Machine-learning estimates, not calculations

P-3m1 TiTe2(0001)/P4/mbm Hf3Ge2(110) was studied in ML-estimated r2SCAN+rVV10, where its separation work equals 1.6 J/m².

P4/mmm FePt(001)/Fm-3m Pd(100) was studied in ML-estimated r2SCAN+rVV10, where its separation work equals 5.53 J/m².

Cmcm CsCuO(110) on P42/mnm ZnF2(101) was studied in ML-estimated r2SCAN+rVV10, where its separation work equals 0.47 J/m².

P4132 Mo3Al2C(110)/I-42d CuInS2(110) was studied in ML-estimated r2SCAN+rVV10 (remark: this method failed a lab check: work of separation), where its separation work equals 2.13 J/m².